Estimated by a model fitted to DFT

crystal; space group; system; theory; remark; ε(-3/-4) referenced to the valence band edge [eV]
monoclinic HfO2; P21/c; nearest-neighbour pair of the Ta_Hf substitutional defect and a single As atom replacing Hf; ML-HSE06; shallow levels aren't counted; 5.65